A fitted model's guesses for possibly hypothetical materials (not simulated directly).

Calculations on Cu (111)/MoSi-terminated Mo5Si3 (110) (W5Si3 type) with ML-r²SCAN+rVV10 (remark: this method failed a lab check) yield a work of separation of 3.62 J/m².

Calculations on Pb (001)/N-terminated Ta2N (0001) (ε-Fe2N type) with ML-r²SCAN+rVV10 (remark: this method failed a lab check) yield a work of separation of 0.78 J/m².

Calculations on Sb(0001) on Ti-ended Ti5Si3(10−11) (Mn5Si3 structure) with ML-r²SCAN+rVV10 (remark: this method failed a lab check) yield a work of separation of 2.02 J/m².

Calculations on Ir(111) on ZrSi(210) (FeB structure) with ML-r²SCAN+rVV10 (remark: this method failed a lab check) yield a work of separation of 4.50 J/m².

With ML-r²SCAN+rVV10, we obtain for Ni (001)/WO2 (100) (tugarinovite type) (remark: this method failed a lab check) a work of separation of 2.39 J/m².

Calculations on NiAl (110)/LiCl (001) (rock salt type) with ML-r²SCAN+rVV10 (remark: this method failed a lab check) yield a work of separation of 0.25 J/m².

Calculations on K(110) on LiTaO3(10−10) (lithium niobate structure) with ML-r²SCAN+rVV10 (remark: this method failed a lab check) yield a work of separation of 0.63 J/m².

Calculations on Zr(0001) on TiAl-ended Ti3AlN(001) (antiperovskite structure) with ML-r²SCAN+rVV10 (remark: this method failed a lab check) yield a work of separation of 3.23 J/m².

Calculations on Bi (0001)/Ti-terminated Ti5Si3 (10−11) (Mn5Si3 type) with ML-r²SCAN+rVV10 (remark: this method failed a lab check) yield a work of separation of 1.79 J/m².

Calculations on CuZn (110)/LaGaO3 (120) (orthorhombic perovskite type) with ML-r²SCAN+rVV10 (remark: this method failed a lab check) yield a work of separation of 1.01 J/m².

Calculations on Pb (001)/Nb-terminated NbB2 (0001) (aluminium diboride type) with ML-r²SCAN+rVV10 (remark: this method failed a lab check) yield a work of separation of 2.64 J/m².

Calculations on K (110)/La2SiO5 (100) (X1 oxyorthosilicate type) with ML-r²SCAN+rVV10 (remark: this method failed a lab check) yield a work of separation of 0.53 J/m².

With ML-r²SCAN+rVV10, we obtain for Sb (0001)/B-terminated ReB2 (0001) (rhenium diboride type) (remark: this method failed a lab check) a work of separation of 0.50 J/m².

With ML-r²SCAN+rVV10, we obtain for Ga (010)/Nb2C (01−11) (anti-CdI2 type) (remark: this method failed a lab check) a work of separation of 2.76 J/m².

With ML-r²SCAN+rVV10, we obtain for W (110)/Ti5Si3 (10−10) (Mn5Si3 type) (remark: this method failed a lab check) a work of separation of 4.90 J/m².

Calculations on Cu(111) on NbC(001) (rock salt structure) with ML-r²SCAN+rVV10 (remark: this method failed a lab check) yield a work of separation of 2.38 J/m².

With ML-r²SCAN+rVV10, we obtain for Fe (110)/BeAl2O4 (100) (olivine type) (remark: this method failed a lab check) a work of separation of 1.96 J/m².

With ML-r²SCAN+rVV10, we obtain for Cu (001)/Ti2N (110) (anti-rutile type) (remark: this method failed a lab check) a work of separation of 3.17 J/m².

Calculations on Cu3Au (111)/VN (110) (rock salt type) with ML-r²SCAN+rVV10 (remark: this method failed a lab check) yield a work of separation of 2.61 J/m².

Calculations on Fe (110)/Sc2Si2O7 (111) (thortveitite type) with ML-r²SCAN+rVV10 (remark: this method failed a lab check) yield a work of separation of 1.39 J/m².

With ML-r²SCAN+rVV10, we obtain for Ir (111)/Sr-terminated SrMoO3 (001) (cubic perovskite type) (remark: this method failed a lab check) a work of separation of 1.66 J/m².

Calculations on Ta (110)/NaF (110) (rock salt type) with ML-r²SCAN+rVV10 (remark: this method failed a lab check) yield a work of separation of 0.91 J/m².

With ML-r²SCAN+rVV10, we obtain for Ce (001)/MgAl2O4 (001) (spinel type) (remark: this method failed a lab check) a work of separation of 0.99 J/m².

With ML-r²SCAN+rVV10, we obtain for NiAl (110)/SrMoO3 (110) (cubic perovskite type) (remark: this method failed a lab check) a work of separation of 1.72 J/m².